Surrogate-model predictions

[ML-predicted r2SCAN] germanium in Fd-3m, interstitial Hf (Hf_i) diffusion, diamond-cubic, q=+2: migration barrier = 1.7 eV